Rough figures, taken from calculations and perturbed at random.

Method: approximate DFT-r2SCAN; property: activation energy of diffusion; structure: Co migration by the vacancy mechanism in W (Im-3m, bcc, on W's site, paired with a vacancy of W); value: about 5.53 eV.
At the approximate DFT-HSE06 level, the migration energy in the (0 0 1) plane for migration of the He interstitial in InGaAs2 (No. 115, ordered zinc-blende, charge state 0) is about 0.34 eV.
Approximate r²SCAN (Ansatz, on a learned potential's structure, coarse mesh) puts the E_seg per defect for the Mo Σ3(111) grain boundary with O substituted at the loose site (2× supercell) at -2.3 eV.
Within approximate DFT-HSE06, the interfacial segregation energy (Si bulk reference) for P in place of Ge or Si at the interface of Ge on Si(111) (1.95×10¹⁴ per cm²) comes to -0.02 eV.
The (-2/0) charge transition level above the VBM for the B_{Al}–B_{Al} center in wurtzite aluminium nitride (No. 186) (remark: some electrons of B_Al–B_Al(-2) may be the host's own), according to approximate DFT-HSE06, is about 4.86 eV.
For the V_{Hf}–V_{O} center in hafnium(IV) oxide (No. 29) (remark: v_Hf–v_O(-4) may not be converged; v_Hf–v_O(-6) may not be converged), the approximate DFT-HSE06 (-6/-4) charge transition level below the CBM is about 0.46 eV.
The approximate r²SCAN (VASP, on a learned potential's structure, coarse mesh) E_seg per defect for a Σ5(310) grain boundary in Mo with O at interstitial site 1 (2-fold supercell) is about -2.3 eV.
Our approximate DFT-HSE06 estimate of the binding energy of the complex for neutral pair from neutral constituents (energy released on pairing) for the F_{O}–P_{Ge} center in alpha-quartz germanium(IV) oxide (remark: F_O–P_Ge(0) has rearranged away from the named sites) is about 2.63 eV.
The entry for Ga for Si in plane 3 (site 2, with 4 Si as neighbours) at a contact of amorphous Ti0.50Si0.50 on Si, sample 1 records the approximate r²SCAN (Ansatz, on VASP's structure) change in electron Schottky barrier height as 0.3 eV.
As for Pnma Sb2S3(100) on F-43m BN(110), the CBM of Sb2S3 relative to BN with approximate r²SCAN+rVV10 with HSE06 band edges comes out at -2.51 eV.
We consider C on O's site next to interstitial F in monoclinic ZrO2 (P21/c) (remark: C_O–F_i(0) can rearrange into a lower defect; the host may rearrange around C_O–F_i(0); C_O–F_i can rearrange into a lower defect; the host may rearrange around F_i(0); F_i can rearrange into a lower defect), for which the approximate DFT-HSE06 binding energy of the complex for neutral pair from neutral constituents (energy released on pairing) is about 3.54 eV.
Result for the cubic PbTe(110)/hexagonal BeO(11-20) heterojunction, approximate r²SCAN+rVV10 with HSE06 band edges level, CBM of PbTe relative to BeO: about -5.4 eV.
Approximate r²SCAN+rVV10 with HSE06 band edges | the monoclinic MgV2O6(001)/orthorhombic ZnGeN2(100) heterojunction | VBM of MgV2O6 relative to ZnGeN2 | -1.59 eV
The value we adopt for the approximate r²SCAN+rVV10 with HSE06 band edges Schottky barrier Φn of TiAl(101)/HfO2(100) (polar orthorhombic hafnia type) is 1.6 eV.
Within approximate DFT-HSE06, the (+1/+2) charge transition level below the CBM for the Be_{Al}–V_{Al} center in w-aluminium nitride (remark: Be_Al–v_Al(+2) can rearrange into a lower defect; the host may rearrange around Be_Al–v_Al(+2); Be_Al–v_Al(+1) can rearrange into a lower defect; the host may rearrange around Be_Al–v_Al(+1); Be_Al–v_Al can rearrange into a lower defect) comes to 5.00 eV.
